Q: What does ML-DFT-r2SCAN give for Nb3Si on amorphous HfSiO4 (remark: a learned potential made the glass; this method failed a lab check)?
A: The effective work function is 4.11 eV.

Q: What does ML-DFT-HSE06 give for antisite magnesium on the selenium sublattice (Mg_Se) in spinel Y₂MgSe₄ (remark: further charges may be stable)?
A: The transition level above valence band (0/-1) is 2.59 eV.

Task: estimate the ML-DFT-r2SCAN result for Ba6Ca2Hf4Se3S9O4 in C2/m.
Answer: predicted band gap 1.43 eV

Task: estimate the ML-r²SCAN+D3 result for amorphous S₅₈Ge₂₄As₇Te₆Ga₅ (remark: a learned potential made the glass).
Answer: formation energy -0.25 eV/atom

Task: estimate the ML-DFT-r2SCAN result for Hf₄GePN₂ in P-6m2, no. 187.
Answer: energy of formation -1.39 eV per atom

Q: What does ML-PBEsol+U give for Sm(ClO₄)₃ in P6₃/m, no. 176?
A: The static permittivity is 6.49.

Task: estimate the ML-r²SCAN+rVV10 with HSE06 band edges result for the monoclinic HfS₃(001)/tetragonal ZnF₂(100) heterojunction.
Answer: valence offset (film less substrate) 3.72 eV

Q: What does ML-DD-RSH-CAM give for antisite silver on the selenium sublattice (Ag_Se) in CsY₂AgSe₄ in Cmcm, no. 63 (remark: further charges may be stable)?
A: The transition level above valence band (+1/0) is 1.97 eV.

Task: estimate the ML-DFT-r2SCAN result for LiTc₃As₂ in C2/m, no. 12.
Answer: predicted band gap 0.00 eV

Task: estimate the ML-DFT-r2SCAN result for Mg₄Al₁₁Ga₅Si₂ in P6₃/mmc, no. 194.
Answer: bulk modulus 71 GPa

Q: What does ML-r²SCAN+U give for MgMnGeO4 in Pnma?
A: The bulk modulus is 121 GPa.

Task: estimate the ML-DFT-r2SCAN result for La2NiCu2 in Cmcm.
Answer: resistivity at 300 K 58 μΩ cm